# Surrogate-model predictions for known or invented materials

Crystal, Space group, Method, Remark, Result
TiAl3 in contact with CdZnTe2 (001), -, ML-r2SCAN with HSE06 band edges, this method failed a lab check, electron barrier 0.6 eV
CsBiPSeS6, "P21, #4", ML-r2SCAN+rVV10, -, bulk modulus 17 GPa